# A fitted model's guesses for known or invented materials

When Li2Mg2US6 (C2/m) is calculated with ML-HSE06, the electronic dielectric constant is 5.5.
We ran ML-r2SCAN on Hg4SiO4 (P1) and found that its electronic dielectric constant is 5.6.
We ran ML-r2SCAN on ZnIn3AsS4 (P1) and found that its electronic dielectric constant is 6.5.
We ran ML-HSE06 on phosphorus (P-1) and found that its electronic dielectric constant is 6.7.
When Ca12OsV7O32 (P6322) is calculated with ML-HSE06, the electronic dielectric constant is 3.6.
When Si37C35 (P3m1) is calculated with ML-r2SCAN, the r2SCAN electronic dielectric constant is 6.9.
We ran ML-HSE06 on KNi(MoO4)F (P-1) and found that its electronic dielectric constant is 3.1.
We ran ML-PBEsol+U on Ag3CuO2 (R-3m) and found that its electronic dielectric constant is 7.5.
When K3AlReH13 (I41/a) is calculated with ML-HSE06, the electronic dielectric constant is 2.7.
When In12Ga11Bi2P23 (Pmm2) is calculated with ML-r2SCAN, the r2SCAN electronic dielectric constant is 11.
When Ca3CdON2 (P21) is calculated with ML-r2SCAN, the electronic dielectric constant is 5.6.
When MgBr2 (Aea2) is calculated with ML-r2SCAN and r2SCAN+rVV10, the electronic dielectric constant is 3.2.
When C8H13NO7 (P1) is calculated with ML-HSE06, the electronic dielectric constant is 2.4.
We ran ML-HSE06 on Sr2YMn3B5O17 (R3c) and found that its electronic dielectric constant is 4.2.
When Li5AlTe4 (P21/m) is calculated with ML-r2SCAN and r2SCAN+rVV10, the electronic dielectric constant is 5.2.
When C26H40O2 (P-1) is calculated with ML-r2SCAN, the electronic dielectric constant is 2.6.